Neural-network predictions for known or invented materials (not first-principles results).

* monoclinic AlGaLiMg2 (P2_1/m): ML-r2SCAN cohesive energy 2.41 eV/atom
* NpRh3 (Pmmn): ML-r2SCAN cohesive energy 5.74 eV/atom
* orthorhombic AlBi5La12 (Immm): ML-r2SCAN cohesive energy 4.26 eV/atom
* tetragonal ZnSn3Ca4 (P4/mmm): ML-r2SCAN+rVV10 cohesive energy 3.21 eV/atom
* monoclinic ZnSn8Ge7Te7Rh2O48 (Pm): ML-r2SCAN+rVV10 cohesive energy 4.62 eV/atom
* tetragonal Ir2WAl (P4/mmm): ML-r2SCAN cohesive energy 7.06 eV/atom
* tetragonal Zn3Au4Co (I4/mmm): ML-r2SCAN cohesive energy 2.96 eV/atom
* orthorhombic SiC2 (Pbam): ML-r2SCAN+rVV10 cohesive energy 6.52 eV/atom
* monoclinic Zr2Mg4SiO8Se2 (Pm): ML-r2SCAN cohesive energy 5.89 eV/atom
* Cs2Nb2P2S11 (P21/m): ML-r2SCAN+rVV10 cohesive energy 4.26 eV/atom
* monoclinic V3La6O5Te9 (C2/m): ML-r2SCAN cohesive energy 5.36 eV/atom
* tetragonal PtBaAs2 (P4/nmm): ML-r2SCAN cohesive energy 4.18 eV/atom
* LaGa3Sb2 (P63/mmc): ML-r2SCAN cohesive energy 3.39 eV/atom
* Ca3Ru2H12 (P-3): ML-r2SCAN cohesive energy 3.22 eV/atom
* Sr6Ga5Au5 (P3): ML-r2SCAN cohesive energy 3.35 eV/atom
* Ca6(BrO)2(O2)5 (P-1): ML-r2SCAN+rVV10 cohesive energy 4.56 eV/atom